A fitted model's guesses for known or invented materials (not calculations).

Crystal & Space group & Method & CBM effective mass [m₀] \\
\hline
Mg2ZnMoN4 & I-42m & ML-DFT (r2SCAN) & 0.72 \\
Rb$_3$Sc$_3$In$_6$Te$_4$S$_{20}$ & P-1, #2 & ML-DFT (r2SCAN) & 1.15 \\
K$_3$V$_5$O$_{14}$ & Pnma, #62 & ML-DFT (r2SCAN) & 6.7 \\
Re$_3$Se$_2$S$_2$F & P-1, #2 & ML-r²SCAN+rVV10 & 1.40 \\